Output of a DFT surrogate for real and hypothetical materials.

When amorphous Ti0.39Zr0.37Hf0.2Nb0.04O2.02 is calculated with ML-r2SCAN with HSE06's shift (remark: a learned potential made the glass; this method failed a lab check), the estimated Tauc gap is 4.26 eV.
We ran ML-r2SCAN with HSE06's shift on amorphous Zr0.55Sr0.45O1.55 (remark: a learned potential made the glass; this method failed a lab check) and found that its estimated Tauc gap is 5.24 eV.
When amorphous La0.41Zr0.33Hf0.26O1.79 is calculated with ML-r2SCAN with HSE06's shift (remark: a learned potential made the glass; this method failed a lab check), the estimated Tauc gap is 5.28 eV.
When amorphous B0.74W0.26O1.89 is calculated with ML-r2SCAN with HSE06's shift (remark: a learned potential made the glass; this method failed a lab check), the estimated Tauc gap is 4.52 eV.
When amorphous Hf0.69Ti0.31Ox is calculated with ML-r2SCAN with HSE06's shift (remark: a learned potential made the glass; this method failed a lab check), the estimated Tauc gap is 4.28 eV.
When amorphous Te0.56Ge0.24Se0.2 is calculated with ML-r2SCAN with HSE06's shift (remark: a learned potential made the glass; this method failed a lab check), the estimated Tauc gap is 0.78 eV.
We ran ML-r2SCAN with HSE06's shift on amorphous Te0.5Ge0.32Se0.18 (remark: a learned potential made the glass; this method failed a lab check) and found that its estimated Tauc gap is 0.68 eV.
When amorphous Zr50Mg36Hf14 oxide is calculated with ML-r2SCAN with HSE06's shift (remark: a learned potential made the glass; this method failed a lab check), the estimated Tauc gap is 5.33 eV.
We ran ML-r2SCAN with HSE06's shift on amorphous Te0.48Ge0.34Si0.18 (remark: a learned potential made the glass; this method failed a lab check) and found that its estimated Tauc gap is 0.62 eV.
We ran ML-r2SCAN with HSE06's shift on amorphous hafnium barium yttrium oxynitride (Hf0.52Ba0.26Y0.22O1.247N0.255) (remark: a learned potential made the glass; this method failed a lab check) and found that its estimated Tauc gap is 3.86 eV.
When amorphous Ga23Ba7Se70 is calculated with ML-r2SCAN with HSE06's shift (remark: a learned potential made the glass; this method failed a lab check), the estimated Tauc gap is 1.57 eV.
We ran ML-r2SCAN with HSE06's shift on amorphous Hf0.58Ta0.42O2.21 (remark: a learned potential made the glass; this method failed a lab check) and found that its estimated Tauc gap is 4.87 eV.
When amorphous Y51Cu27Hf17Sr5 oxide is calculated with ML-r2SCAN with HSE06's shift (remark: a learned potential made the glass; this method failed a lab check), the estimated Tauc gap is 4.18 eV.
We ran ML-r2SCAN with HSE06's shift on amorphous La52Zr48 oxynitride with 35% N (remark: a learned potential made the glass; this method failed a lab check) and found that its estimated Tauc gap is 3.22 eV.
We ran ML-r2SCAN with HSE06's shift on amorphous Ti0.58Si0.24Nb0.18O2.09 (remark: a learned potential made the glass; this method failed a lab check) and found that its estimated Tauc gap is 4.22 eV.
When amorphous Nb60Fe25Al15 oxide is calculated with ML-r2SCAN with HSE06's shift (remark: a learned potential made the glass; this method failed a lab check), the estimated Tauc gap is 4.09 eV.
We ran ML-r2SCAN with HSE06's shift on amorphous boron silicon oxynitride (B0.54Si0.46O1.603N0.084) (remark: a learned potential made the glass; this method failed a lab check) and found that its estimated Tauc gap is 6.91 eV.
We ran ML-r2SCAN with HSE06's shift on amorphous Al66Zn34 oxide (remark: a learned potential made the glass; this method failed a lab check) and found that its estimated Tauc gap is 4.04 eV.
We ran ML-r2SCAN with HSE06's shift on amorphous silicon boron oxynitride (Si0.56B0.44O1.339N0.294) (remark: a learned potential made the glass; this method failed a lab check) and found that its estimated Tauc gap is 5.80 eV.
We ran ML-r2SCAN with HSE06's shift on amorphous Ge0.41Ti0.31Se0.28 (remark: a learned potential made the glass; this method failed a lab check) and found that its estimated Tauc gap is 1.64 eV.
When amorphous Zr0.63Si0.37Ox is calculated with ML-r2SCAN with HSE06's shift (remark: a learned potential made the glass; this method failed a lab check), the estimated Tauc gap is 5.39 eV.
When amorphous Si0.61Y0.17Al0.14P0.08Ox is calculated with ML-r2SCAN with HSE06's shift (remark: a learned potential made the glass; this method failed a lab check), the estimated Tauc gap is 6.72 eV.
We ran ML-r2SCAN with HSE06's shift on amorphous Ge0.54Se0.28S0.18 (remark: a learned potential made the glass; this method failed a lab check) and found that its estimated Tauc gap is 0.72 eV.
When amorphous W0.63Te0.26Ta0.11 is calculated with ML-r2SCAN with HSE06's shift (remark: a learned potential made the glass; this method failed a lab check), the estimated Tauc gap is 2.25 eV.